amorphous silicon-arsenic-antimony-tellurium-selenium (14 at.% Si, 23 at.% As, 33 at.% Sb, 16 at.% Te and 14 at.% Se) by ML-r2SCAN+D3 (remark: a learned potential made the glass) -> formation energy 0.01 eV/atom
amorphous Sb21Ge13Se66 by ML-r2SCAN+D3 (remark: a learned potential made the glass) -> formation energy -0.17 eV/atom
amorphous Ge17As12Te71 by ML-r2SCAN+D3 (remark: a learned potential made the glass) -> formation energy 0.09 eV/atom
amorphous Y53Si38Al9 oxynitride with 27% N by ML-r2SCAN (remark: a learned potential made the glass) -> formation energy -2.87 eV/atom